amorphous Si59Y37Sr4 oxynitride with 37% N by an ML model of a learned potential -> mass density ρm 3.8 g cm⁻³
a-S-As-Sb (29 at.% As and 14 at.% Sb, balance S) by an ML model of a learned potential -> mass density ρm 3.4 g cm⁻³
amorphous Si79Al14Ta7 oxide by an ML model of a learned potential -> mass density ρm 2.6 g cm⁻³
amorphous As89La11 oxide by an ML model of a learned potential -> mass density ρm 3.9 g cm⁻³
amorphous silicon lanthanum oxide (La/(Si+La) = 0.46) by an ML model of a learned potential -> mass density ρm 4.4 g cm⁻³
amorphous aluminum silicon yttrium oxide (Si/(Al+Si+Y) = 0.23, Y/(Al+Si+Y) = 0.19) by an ML model of a learned potential -> mass density ρm 3.2 g cm⁻³
a-Se-Sb-S (11 at.% Sb and 3 at.% S, balance Se) by an ML model of a learned potential -> mass density ρm 4.4 g cm⁻³
amorphous Si50La27Y23 oxide by an ML model of a learned potential -> mass density ρm 4.2 g cm⁻³
a-TaSiON (21 at.% Ta, 10.8 at.% Si, 56.6 at.% O and 11.6 at.% N) by an ML model of a learned potential -> mass density ρm 5.6 g cm⁻³
amorphous Al10As10Te80 by an ML model of a learned potential -> mass density ρm 5.4 g cm⁻³
amorphous La50As36Y14 oxide by an ML model of a learned potential -> mass density ρm 5.3 g cm⁻³
a-Te-Ge-As (25 at.% Ge and 14 at.% As, balance Te) by an ML model of a learned potential -> mass density ρm 5.2 g cm⁻³